Surrogate-model predictions

HfO2 (space group Pca21), Zr_Hf-Mn_i pair / surrogate HSE06 (remark: shallow levels aren't counted) / -1/-2 ionization level above the VBM 5.5 eV